compound; space group; functional; resistivity times mean free path along best axis [×10⁻¹⁶ Ω m²]
Zr2Mn2Zn5Ga5; Pnnm; ML-r²SCAN; 24
Li2AlSi2; C2/m; ML-r²SCAN; 22
HfBi6As3P; C2/m; ML-r²SCAN+rVV10; 28
Zr2VPd; P4/mmm; ML-r²SCAN; 15
LaIr3Si2; Imma; ML-r²SCAN; 17
ScHfAg2Sn2; P3m1; ML-r²SCAN; 22
InGa; C222; ML-r²SCAN; 8
Hf6Nb3V3Pb3N7; P4/mmm; ML-r²SCAN; 17